Values estimated by a neural network for real and hypothetical materials:

- F2Ni2O (P4_2/nmc): ML-r2SCAN meta-GGA (remark: without LO-TO splitting) highest zone-center phonon frequency 598 cm-1
- AsCdNa (P6_3mc): ML-r²SCAN+rVV10 (remark: without LO-TO splitting) highest zone-center phonon frequency 197 cm-1
- TlMoO2(VO4) (Fddd): ML-r2SCAN meta-GGA (remark: without LO-TO splitting) highest zone-center phonon frequency 1018 cm-1
- Ca5S6Y (C2/m): ML-r2SCAN meta-GGA (remark: without LO-TO splitting) highest zone-center phonon frequency 297 cm-1
- BaO8P2Zn2 (C2/m): ML-r2SCAN meta-GGA (remark: without LO-TO splitting) highest zone-center phonon frequency 1149 cm-1
- Ba6Be2GaMn3Te15 (Cmc2_1): ML-r²SCAN+rVV10 (remark: without LO-TO splitting) highest zone-center phonon frequency 445 cm-1
- CaDy2HfO7 (Fmmm): ML-r2SCAN meta-GGA (remark: without LO-TO splitting) highest zone-center phonon frequency 857 cm-1
- ZnPuTiS4 (Imma): ML-r2SCAN meta-GGA (remark: without LO-TO splitting) highest zone-center phonon frequency 353 cm-1
- Co2MoO6Rh (R3): ML-r²SCAN+U (remark: without LO-TO splitting) highest zone-center phonon frequency 702 cm-1
- InOH·H2O (Pbca): ML-r²SCAN+rVV10 (remark: without LO-TO splitting) highest zone-center phonon frequency 3775 cm-1
- C8Fe2N8W (Pm): ML-r2SCAN meta-GGA (remark: without LO-TO splitting) highest zone-center phonon frequency 2306 cm-1
- Mn2O9Sr3Zr (P-3m1): ML-r²SCAN+U (remark: without LO-TO splitting) highest zone-center phonon frequency 833 cm-1
- BiSe4SrY (P2/m): ML-r²SCAN+rVV10 (remark: without LO-TO splitting) highest zone-center phonon frequency 200 cm-1
- Cd3O2Cl2 (P21/c): ML-r2SCAN meta-GGA (remark: without LO-TO splitting) highest zone-center phonon frequency 521 cm-1
- CaCu2S2 (R-3c): ML-r²SCAN+rVV10 (remark: without LO-TO splitting) highest zone-center phonon frequency 319 cm-1
- CoCu2P5Ta2Zr3 (P3m1): ML-r2SCAN meta-GGA (remark: without LO-TO splitting) highest zone-center phonon frequency 408 cm-1
- As3Mg2PSi2 (C2): ML-r2SCAN meta-GGA (remark: without LO-TO splitting) highest zone-center phonon frequency 440 cm-1
- PPuS4 (P2_1/c): ML-r2SCAN meta-GGA (remark: without LO-TO splitting) highest zone-center phonon frequency 598 cm-1
- Na2P2S6 (Immm): ML-r²SCAN+rVV10 (remark: without LO-TO splitting) highest zone-center phonon frequency 667 cm-1
- pentatantalum trisilicide (Ta5Si3) (P6_3/mcm): ML-r2SCAN meta-GGA (remark: without LO-TO splitting) highest zone-center phonon frequency 432 cm-1
- Ba4PoSe2Te (Imma): ML-r²SCAN+rVV10 (remark: without LO-TO splitting) highest zone-center phonon frequency 133 cm-1
- PdN (P63/mmc): ML-r2SCAN meta-GGA (remark: without LO-TO splitting) highest zone-center phonon frequency 846 cm-1
- Ga2RhY (Cmcm): ML-r2SCAN meta-GGA (remark: without LO-TO splitting) highest zone-center phonon frequency 218 cm-1
- Cl12HfTl4Zr (P-1): ML-r²SCAN0 (remark: without LO-TO splitting) highest zone-center phonon frequency 356 cm-1
- ordered Ba0.5Ca0.5O (P4/mmm): ML-PBEsol+U (remark: without LO-TO splitting) highest zone-center phonon frequency 328 cm-1
- Th3AlGaN8 (C2): ML-r2SCAN meta-GGA (remark: without LO-TO splitting) highest zone-center phonon frequency 1070 cm-1
- Be6Cs6Mg2Mn3S14 (P2/m): ML-r²SCAN+rVV10 (remark: without LO-TO splitting) highest zone-center phonon frequency 664 cm-1
- H4InO6TlV2 (C2): ML-r2SCAN meta-GGA (remark: without LO-TO splitting) highest zone-center phonon frequency 3067 cm-1
- Ba3BrInSe4 (Pnma): ML-r²SCAN+rVV10 (remark: without LO-TO splitting) highest zone-center phonon frequency 239 cm-1
- AsCoHf2 (I-42d): ML-r2SCAN meta-GGA (remark: without LO-TO splitting) highest zone-center phonon frequency 264 cm-1
- BaMgN3Ta (Cc): ML-HSE06 hybrid DFT (remark: without LO-TO splitting) highest zone-center phonon frequency 894 cm-1
- RbRaTiNbO6 (Cmc21): ML-r2SCAN meta-GGA (remark: without LO-TO splitting) highest zone-center phonon frequency 848 cm-1